## Ba3P14(010) covered by NaTmS2(0001), coincidence cell 2
ML-r²SCAN+rVV10 with HSE06 band edges results
remark: 4f levels left out
band offset VBM(NaTmS2) − VBM(Ba3P14): 0.6 eV

## Cc Cu2SiSe3(010) on P63mc GaN(10-10)
ML-r²SCAN+rVV10 with HSE06 band edges results
band offset VBM(Cu2SiSe3) − VBM(GaN): 1.7 eV

## R-3m KErTe2(10-14) on C2/c SnNb2O6(100)
ML-r²SCAN+rVV10 with HSE06 band edges results
remark: 4f levels left out
band offset VBM(KErTe2) − VBM(SnNb2O6): 1.3 eV

## P4/nmm BiOCl(001) on C2/m Al2O3(100)
ML-r²SCAN+rVV10 with HSE06 band edges results
band offset VBM(BiOCl) − VBM(Al2O3): -0.6 eV

## Fm-3m SrO(100) on P63/mmc MoSe2(0001), fit 2
ML-r²SCAN+rVV10 with HSE06 band edges results
band offset VBM(SrO) − VBM(MoSe2): 0.0 eV

## perovskite CaSnO3(001) covered by GaSe(0001) [P63/mmc]
ML-r²SCAN+rVV10 with HSE06 band edges results
band offset VBM(GaSe) − VBM(CaSnO3): 1.9 eV

## B4C(010) covered by RbH(110)
ML-r²SCAN+rVV10 with HSE06 band edges results
band offset VBM(RbH) − VBM(B4C): -0.9 eV

## Pnnm InS(100) on P63/mmc MoSe2(0001)
ML-r²SCAN+rVV10 with HSE06 band edges results
band offset VBM(InS) − VBM(MoSe2): -1.7 eV

## Cu3VS4(110) covered by ErNiSb(110)
ML-r²SCAN+rVV10 with HSE06 band edges results
remark: 4f levels left out
band offset VBM(ErNiSb) − VBM(Cu3VS4): 1.2 eV

## P-3m1 HfS2(0001) on Fd-3m Si(100), fit 3
ML-r²SCAN+rVV10 with HSE06 band edges results
band offset VBM(HfS2) − VBM(Si): -0.8 eV

## HfO2(010) [Pbca] covered by B6O(01-12)
ML-r²SCAN+rVV10 with HSE06 band edges results
band offset VBM(B6O) − VBM(HfO2): 3.1 eV

## P(010) covered by RuGa2(001)
ML-r²SCAN+rVV10 with HSE06 band edges results
band offset VBM(RuGa2) − VBM(P): 0.3 eV

## F-43m ScAuSn(110) on Cm InGa3N4(010) [wurtzite (11-20)]
ML-r²SCAN+rVV10 with HSE06 band edges results
band offset VBM(ScAuSn) − VBM(InGa3N4): 1.9 eV

## R-3 ZnPtF6(01-12) on P-62m SrP(10-10)
ML-r²SCAN+rVV10 with HSE06 band edges results
band offset VBM(ZnPtF6) − VBM(SrP): -3.0 eV

## GaAs(110) covered by Sr2Si(001)
ML-r²SCAN+rVV10 with HSE06 band edges results
band offset VBM(Sr2Si) − VBM(GaAs): 0.3 eV

## TiPtGe(100) covered by HoNiSb(100)
ML-r²SCAN+rVV10 with HSE06 band edges results
remark: 4f levels left out
band offset VBM(HoNiSb) − VBM(TiPtGe): 0.3 eV

## NiSi3P4(100) covered by PbS(100)
ML-r²SCAN+rVV10 with HSE06 band edges results
band offset VBM(PbS) − VBM(NiSi3P4): 0.2 eV

## P-3m1 MgCl2(0001) on Ia-3 Tm2O3(110)
ML-r²SCAN+rVV10 with HSE06 band edges results
remark: 4f levels left out
band offset VBM(MgCl2) − VBM(Tm2O3): -3.1 eV

## Co3O4(100) covered by Si(111)
ML-r²SCAN+rVV10 with HSE06 band edges results
band offset VBM(Si) − VBM(Co3O4): 1.4 eV

## F-43m BAs(110) on R-3m CaCN2(01-12), fit 2
ML-r²SCAN+rVV10 with HSE06 band edges results
band offset VBM(BAs) − VBM(CaCN2): 2.4 eV

## MgV2O6(001) covered by BaS(100), coincidence cell 2
ML-r²SCAN+rVV10 with HSE06 band edges results
band offset VBM(BaS) − VBM(MgV2O6): 2.2 eV

## R-3m KPrTe2(10-14) on I-42d AgGaS2(101)
ML-r²SCAN+rVV10 with HSE06 band edges results
remark: 4f levels left out
band offset VBM(KPrTe2) − VBM(AgGaS2): 0.6 eV

## BiSe2(10-1) covered by CaSc2O4(001)
ML-r²SCAN+rVV10 with HSE06 band edges results
band offset VBM(CaSc2O4) − VBM(BiSe2): -1.9 eV

## ScAlN2(100) [wurtzite (11-20)] covered by BaSe(100)
ML-r²SCAN+rVV10 with HSE06 band edges results
band offset VBM(BaSe) − VBM(ScAlN2): -0.2 eV